Surrogate-model predictions

Q: What does estimated hybrid DFT (HSE06) give for F_O–Mg_Zr in ordered Hf₀.₅Zr₀.₅O₂ (Pc) (long-range-ordered alloy) (remark: shallow levels aren't counted)?
A: The (1-/1+) charge transition level below the CBM is 4.58 eV.

Q: What does surrogate DFT (r2SCAN) give for diffusion of B-site Cd via B vacancies in zincblende BN (q=-4)?
A: The migration barrier is 3.23 eV.

Q: What does surrogate hybrid DFT (HSE06) give for P on O's site next to S on O's site in beta-Ga2O3 (C2/m) (remark: shallow levels aren't counted)?
A: The (1-/1+) charge transition level above the VBM is 2.97 eV.

Q: What does ML-DFT (r2SCAN) give for Cr interstitial migration in diamond-cubic Ge (q=+2)?
A: The migration barrier is 0.58 eV.

Task: estimate the surrogate hybrid DFT (HSE06) result for S_P–Liᵢ in 3C-GaP.
Answer: binding energy (> 0 is attractive) for S_P¹⁺ + Liᵢ¹⁺ ⇌ (S_P–Liᵢ)²⁺ -0.47 eV

Task: estimate the estimated DFT (r2SCAN) result for Ni interstitial migration in wurtzite GaN (q=+3).
Answer: migration barrier 1.36 eV

Task: estimate the ML-predicted hybrid DFT (HSE06) result for diffusion of O-site S via O vacancies in monoclinic ZrO₂ (q=-2).
Answer: migration barrier 3.08 eV

Task: estimate the ML-estimated hybrid DFT (HSE06) result for N_S–Clᵢ in 2H-MoS₂.
Answer: binding energy (> 0 is attractive) for N_S¹⁻ + Clᵢ¹⁺ ⇌ (N_S–Clᵢ)⁰ 1.54 eV

Task: estimate the ML-predicted hybrid DFT (HSE06) result for C_Ge–Niᵢ in rutile GeO₂.
Answer: binding energy (> 0 is attractive) for C_Ge⁰ + Niᵢ²⁺ ⇌ (C_Ge–Niᵢ)²⁺ 1.27 eV

Task: estimate the ML-DFT (r2SCAN) result for S migration by the interstitial mechanism in ZnTe (F-43m) (zinc-blende, charge 0).
Answer: migration barrier 0.67 eV

Task: estimate the ML-predicted hybrid DFT (HSE06) result for a Sn dopant on a La site complexed with interstitial vanadium in hexagonal La₂O₃ (remark: shallow levels aren't counted).
Answer: (4-/3-) charge transition level above the VBM 5.06 eV

Task: estimate the ML-hybrid DFT (HSE06) result for Li on Zn's site next to interstitial Mn in InGaZnO4 (P2/m) (an ordered alloy).
Answer: binding energy (> 0 is attractive) for Li_Zn¹⁻ + Mnᵢ³⁺ ⇌ (Li_Zn–Mnᵢ)²⁺ 1.97 eV

Task: estimate the ML-hybrid DFT (HSE06) result for Cuᵢ–Feᵢ in diamond cubic Si.
Answer: binding energy (> 0 is attractive) for Cuᵢ¹⁺ + Feᵢ⁰ ⇌ (Cuᵢ–Feᵢ)¹⁺ 0.31 eV

Q: What does estimated hybrid DFT (HSE06) give for As on In's site next to W on In's site in zinc-blende InP (F-43m) (remark: shallow levels aren't counted)?
A: The (0/1+) charge transition level above the VBM is 1.28 eV.

Q: What does surrogate hybrid DFT (HSE06) give for Sr_Ga–Ti_Ga in zincblende GaAs (remark: shallow levels aren't counted)?
A: The (1-/0) charge transition level above the VBM is 1.04 eV.

Task: estimate the estimated hybrid DFT (HSE06) result for Al_Si–Oᵢ in beta-Si₃N₄.
Answer: binding energy (> 0 is attractive) for Al_Si⁰ + Oᵢ¹⁺ ⇌ (Al_Si–Oᵢ)¹⁺ 0.81 eV